Surrogate-model predictions for real and hypothetical materials.

Task: estimate the ML-r2SCAN meta-GGA result for the (10-10) surface of MgSn2Si2 (P-3m1).
Answer: work function 3.94 eV

Task: estimate the ML-r2SCAN meta-GGA result for Ta6Al3Zn7Os(110) surface (P2/m, no. 10).
Answer: work function 4.40 eV

Q: What does ML-r2SCAN meta-GGA give for CaNi2Rh3(110) surface (P4/mmm, no. 123)?
A: The work function is 3.79 eV.

Task: estimate the ML-r2SCAN meta-GGA result for the (0001) surface of ScPdCa (P-3).
Answer: work function 2.78 eV

Task: estimate the ML-r2SCAN+rVV10 result for SrMg6Zn2(102) surface (P4/mmm, no. 123).
Answer: work function 3.58 eV

Task: estimate the ML-r2SCAN meta-GGA result for Sr3Ca2In10Ag6Pt4(2-1-12) surface (P-31m, no. 162).
Answer: work function 3.63 eV

Task: estimate the ML-r2SCAN meta-GGA result for La8CoIrPt2(110) surface (I422, no. 97).
Answer: work function 2.55 eV

Q: What does ML-r2SCAN meta-GGA give for Nb2ScGa(001) surface (Cmcm, no. 63)?
A: The work function is 4.07 eV.